Rough figures, taken from calculations and perturbed at random.

The value we adopt for the approximate r2SCAN+rVV10 with HSE06 band edges valence band discontinuity ΔE_v (positive if higher in CaMnO3) of the CaMnO3 (010)/PrN (100) heterointerface (remark: 4f levels left out) is about -1.1 eV.
The table lists the approximate r²SCAN ΔG_seg (bulk → GB) for gold containing dissolved magnesium at 900 kelvin as about -0.31 eV.
Our approximate r²SCAN estimate of the vacancy formation energy for Mg migration by the vacancy mechanism in Ni (Fm-3m, fcc, on Ni's site, paired with a vacancy of Ni) is 1.75 eV.
The predicted migration barrier height along [0 0 1] for interstitial As diffusion in polar orthorhombic hafnium oxide (5+ charge state), using approximate r²SCAN, is 2.44 eV.
The approximate r²SCAN prediction for the solute segregation energy at the strongest trapping site of molybdenum containing dissolved platinum at 500 kelvin is about -2.07 eV.
Entry for Re in Al at 550 K: approximate r²SCAN ΔG_seg (bulk → GB) = -0.36 eV.
The approximate HSE result for the E_bind for neutral defects (> 0 is attractive) of the complex formed by a F-for-O substitution and an interstitial H atom in monoclinic InGaZnO4 (IGZO) (P2/m, no. 10, ordered mixed crystal) is about -0.06 eV.
What does approximate r²SCAN give for the energy of the highest saddle point for an impurity jump of diffusion of N-site P via N vacancies in β-silicon nitride (1+ charge state) (remark: At the highest saddle the closed shell isn't the lowest electronic state)? 3.0 eV.
We report the approximate r²SCAN metastable ε(+/0) − E_v for the complex formed by an Al-for-Zn substitution and an interstitial H atom in ZnSe (zinc selenide) as about -0.20 eV.
The valence band discontinuity ΔE_v (positive if higher in Si0.4375Ge0.5Sn0.0625) for a Si0.4375Ge0.5Sn0.0625/Si0.15625Ge0.84375 heterostructure, pseudomorphic on Si0.25Ge0.75(001), according to approximate HSE06+SOC, is -0.23 eV.
